Machine-learning estimates for real and hypothetical materials (not simulated directly):

When the (111) surface of Ba2ZnN (Cmcm) is calculated with an ML model of the study of adsorption in HSE06 (starting from r2SCAN's structures), the adsorption energy E_ads of H at the HSE06 level is -0.7 eV.

We ran ML-RPBE on a (110) slab of intermetallic Fe3MnGa2 (P4mm) and found that its DFT (RPBE) adsorption energy for H* is -0.4 eV.

We ran ML-r2SCAN on a (102) slab of AuAs3 (gold arsenide) (I-42d) and found that its r²SCAN adsorption energy of F is -0.2 eV.

When a (010) slab of HgZr2N3 (mercury zirconium nitride) (Immm) is calculated with an ML model of the study of adsorption in HSE06 (starting from r2SCAN's structures), the HSE06 adsorption energy of H2O is -0.7 eV.

When a (10-10) slab of intermetallic HfCr3Ag2 (P6/mmm) is calculated with an ML model of the study of adsorption in HSE06 (starting from r2SCAN's structures), the adsorption energy E_ads of H at the HSE06 level is -0.9 eV.

When a (110) slab of Sr2Pt4SiSb2 (I-4m2) is calculated with an ML model of the study of adsorption in HSE06 (starting from r2SCAN+rVV10's structures), the adsorption energy E_ads of S at the HSE06 level is -1.5 eV.

When a (11-20) slab of intermetallic La4Al3 (R-3c) is calculated with ML-r2SCAN, the r²SCAN adsorption energy of H is -0.9 eV.

We ran ML-RPBE on a (001) slab of YUTi5MoRu6 (Amm2) and found that its DFT (RPBE) adsorption energy for H* is -0.7 eV.

When a (310) slab of intermetallic NbMn2 (I4/mmm) is calculated with ML-r2SCAN, the *CO adsorption energy ΔE from r2SCAN is -2.4 eV.

When a (111) slab of Sr3AlO (strontium aluminum oxide) (Pm-3m) is calculated with an ML model of the study of adsorption in HSE06 (starting from r2SCAN's structures), the HSE06 adsorption energy of CH3 is 0.0 eV.

We ran an ML model of the study of adsorption in HSE06+D4 (starting from r2SCAN+rVV10's structures) on a (210) slab of CaZn3S4 (calcium zinc sulfide) (P-43m) and found that its HSE06-D4 E_ad of S is 0.1 eV.

We ran ML-r2SCAN on a (111) slab of W4N (tungsten nitride) (Fdd2) and found that its r²SCAN adsorption energy of F is -1.9 eV.